Estimates, from a fitted model

Table. ML-estimated dielectric constant.
PbTi<sub>0.49</sub>Sn<sub>0.51</sub>O<sub>3</sub>: 808
Sr<sub>1.98</sub>Ba<sub>0.02</sub>TiSi<sub>2</sub>O<sub>8</sub>: 14.3
RhTbCa<sub>3</sub>O<sub>6</sub>: 13.5
Sn<sub>6</sub>Zn<sub>3</sub>Ba<sub>7</sub>TeS<sub>21</sub>: 10.6
Mg<sub>4</sub>RbSb<sub>3</sub>S<sub>12</sub>: 10.8
CaCl<sub>12</sub>V<sub>2</sub>: 5.3
Pr<sub>5</sub>Te<sub>4</sub>ClO<sub>15</sub>: 15.1
V<sub>2</sub>SI<sub>2</sub>O<sub>11</sub>: 13.2